Estimates from a network trained on simulations for real and hypothetical materials (not first-principles results)

formula; symmetry; method; electron effective mass [m₀]
Ni₂ScWO₆; P1, triclinic; ML-r2SCAN+U; 4.9
LaBiF₆; Amm2, orthorhombic; ML-r²SCAN; 1.60
C₁₂H₁₁BrN₂O₂; P1̄, triclinic; ML-r²SCAN; 6.5
Na16Cr3Fe4F32; P4/mmm; ML-r2SCAN+U; 7.2
Sr₂AsCl; I4₁/amd, tetragonal; ML-r2SCAN+rVV10; 0.38
Fr₂(SH)Br; P4/nmm, tetragonal; ML-r2SCAN+rVV10; 0.37
Mg3NbO5; P321; ML-r²SCAN; 5.3
TiO(SO₃); R3̄m, rhombohedral; ML-r2SCAN+U; 1.80
Ba₄InWO₈; Fm3̄m, cubic; ML-r²SCAN; 2.51
CaMg₁₄CdO₁₆; P4/mmm, tetragonal; ML-r²SCAN; 0.38
ordered CuIn₀.₅Al₀.₅SeS; P1, triclinic; ML-r²SCAN; 0.169
YAgGeS₃; C2/m, monoclinic; ML-r²SCAN; 0.40
AcSb₃O₉; Cmcm, orthorhombic; ML-r²SCAN; 0.36
K₆Zn₃Bi₂Te₄Br₂₀; P3̄m1, trigonal; ML-r2SCAN+rVV10; 0.60
Ca6N3HCl2; P-3m1; ML-r2SCAN+rVV10; 0.97
Ca₁₂Bi₃P₅; P2₁, monoclinic; ML-r2SCAN+rVV10; 0.79